Within ML-r2SCAN+rVV10, Y3ScO (Pm-3m) is found to have a magnetic moment per atom of 0.001 μB per atom.